# Predictions of a model fitted to DFT (not simulated directly)

formula, symmetry, functional, unscreened Drude ħω_p [eV]
CaMg3Fe4, P-3m1, ML-r2SCAN meta-GGA, 4.01
La8Al24Ag3Pd2, P4/mmm, ML-r2SCAN meta-GGA, 2.86
CoTa7, Pmmm, ML-r2SCAN meta-GGA, 5.17
Hf4RhGa3, P4/mmm, ML-r2SCAN meta-GGA, 3.81
AgNi2La2, P4/mbm, ML-r2SCAN meta-GGA, 3.53
IrMg4As3, P4/mmm, ML-r2SCAN meta-GGA, 4.12
RhFeTa, P63/mmc, ML-r2SCAN meta-GGA, 3.75
Ir3Sb, Pmmm, ML-r2SCAN meta-GGA, 3.61